Learned estimates of DFT results for known or invented materials (not simulated directly).

## C4H8N3O3P (space group P21)
ML-r2SCAN+rVV10 shifted to the HSE06 gap results
refractive index extrapolated to infinite wavelength: 1.70

## C21H15NO (space group P-1)
ML-r2SCAN+rVV10 shifted to the HSE06 gap results
E$_{onset}$ (direct absorption, α = 1/μm): 3.07 eV

## hexagonal silver germanide Ag$_{3}$Ge (space group P6$_{3}$/mmc)
ML-r2SCAN meta-GGA results
K/G: 4.47

## monoclinic C$_{5}$H$_{5}$N$_{3}$O$_{4}$ (space group P2$_{1}$/c)
ML-r2SCAN+rVV10 results
density of states effective mass of holes: 9.4 m0